The numbers that follow are not calculations or measurements: all are machine-learned estimates of what the specified method would give. Some random noise has been added.

In estimated r2SCAN+rVV10, the interfacial work of separation (both surfaces relaxed, impurity retained by the one that binds it more strongly) associated with an interface holding a sheet density of 8.1e14 B atoms per cm² between Rh(001) and PtCoO2(01-12) (remark: this method has passed no lab check, and failed one on pairs that react) is about 2.8 J/m².
If you need the relaxed separation work for the Pt(001)/IrO2(110) interface with 10.0 B atoms per square nanometre (remark: this method has passed no lab check, and failed one on pairs that react), estimated r2SCAN+rVV10 gives 3.1 J/m².
Here the E$_{bind}$ (neutral defects, energy cost of separating the pair) for the silver–boron complex (Ag$_{\mathrm{Ge}}$–B$_{\mathrm{i}}$) in α-germanium is given by estimated HSE06 hybrid DFT as 2.5 eV.
Method: estimated r2SCAN meta-GGA; property: relaxed separation work (lower of the values for leaving the impurity on the film or on the substrate); structure: Cd(0001) deposited over 5.9e14 Al atoms per square centimetre on B-terminated HfB2(0001) (remark: not checked against measurements); value: 1.0 J/m².
Density functional theory with estimated HSE06 hybrid DFT puts the binding energy Eb (neutral defects, isolated defects minus complex) for a substitutional arsenic atom paired with a substitutional rhenium atom in diamond-cubic Ge (Fd-3m) at 1.3 eV.
Estimated HSE06 hybrid DFT predicts the binding energy (positive if they attract) (between neutral defects) for a Na interstitial neighboring substitutional Y on the Ga site in gallium phosphide to be about 0.8 eV.
If estimated HSE06 hybrid DFT is used for the Hf_i–Sn_Si complex in 4H-SiC, the resulting binding energy Eb (neutral pair from neutral constituents, > 0 is attractive) is 0.81 eV.
Our estimated HSE06 hybrid DFT estimate of the overall cluster binding energy (all species neutral, positive when more stable than the fully separated parts) for the vacancy-centred BS2V cluster in Ge is 4.54 eV.
Q: What is the estimated r2SCAN meta-GGA best-site segregation energy (interface minus semiconductor interior) for a single Au interstitial placed at the a-Al0.9Mg0.1O1.45-on-SiGe(100) interface (remark: an idealized interface; a learned potential made the glass)? A: -1.98 eV.
Modelling a Hf–B defect pair (Hf(Ge)–B(Si)) in zinc blende Si0.5Ge0.5 (an ordered alloy) with estimated HSE06 hybrid DFT, one finds that the Eb (neutral defects, isolated defects minus complex) is 0.54 eV.
Estimated HSE06 hybrid DFT predicts the complex binding energy (neutral pair from neutral constituents, positive = bound) for hydrogen on the oxygen site paired with a copper interstitial defect (H_{O}–Cu_{i}) in quartz (SiO2) (P3_221, #154) to be 2.56 eV.
System: a vacancy of Y next to Au on Y's site in cubic Y2O3 (Ia-3); functional: estimated HSE06 hybrid DFT; Eb (isolated defects minus complex) for neutral pair from neutral constituents: 1.20 eV.
